Surrogate-model predictions

| Formula | Space group | Case | Theory | Remark | Result |
|---|---|---|---|---|---|
| rutile SnO2 | P42/mnm | Sb on Sn's site next to Te on O's site | ML-predicted HSE06 hybrid DFT | - | binding energy of the complex (> 0 is attractive) for (Sb_Sn–Te_O)••••• formed from Sb_Sn• + Te_O•••• -1.18 eV |
| Pt | Fm-3m | Nb migration by the vacancy mechanism, fcc, on Pt's site, paired with a vacancy of Pt | ML-estimated r2SCAN meta-GGA | - | migration barrier 1.5 eV |
| A-lanthanum sesquioxide | - | gallium–oxygen complex (Ga_O–O_i) | surrogate HSE06 hybrid DFT | - | binding energy of the complex (> 0 is attractive) for (Ga_O–O_i)• formed from Ga_O••• + O_i′′ 2.65 eV |
| ordered zincblende Si0.5Ge0.5 | F-43m | interstitial gold (Au_i) diffusion, charge state 0 | estimated r2SCAN meta-GGA | - | migration barrier 0.49 eV |
| wurtzite AlN | P63mc | B on Al's site next to Sn on Al's site | ML-HSE06 hybrid DFT | shallow levels aren't counted | ε(+1/−1) − E_v 4.27 eV |
| alpha-quartz silicon(IV) oxide | - | iron–potassium complex (Fe_Si–K_i) | ML-predicted HSE06 hybrid DFT | - | binding energy of the complex (> 0 is attractive) for Fermi energy at mid-gap 1.28 eV |
| ZnSe (zinc monoselenide) | - | lanthanum–zirconium complex (La_Zn–Zr_Zn) | estimated HSE06 hybrid DFT | - | binding energy of the complex (> 0 is attractive) for neutral defects 0.2 eV |
| HfO2 (hafnium(IV) oxide) | Pca2_1 | tungsten–oxygen complex (W_Hf–O_i) | estimated HSE06 hybrid DFT | shallow levels aren't counted | E_c − ε(+2/0) 4.27 eV |